Surrogate-model predictions for known or invented materials (not simulated directly):

formula, functional, interfacial dipole [eV]
Y2MoO6 (100)/Lu2O3 (110) junction, ML-r²SCAN+rVV10, 1.09
R-3m Ti5Al2C3(0001) on P-3m1 CaZn2As2(0001), ML-r²SCAN+rVV10, 0.90